Learned estimates of DFT results for real and hypothetical materials

| Formula | Symmetry | Method | Magnetisation μ_0M [T] |
|---|---|---|---|
| cubic Ti3CoSi2C | F-43m | ML-r²SCAN | 0.04 |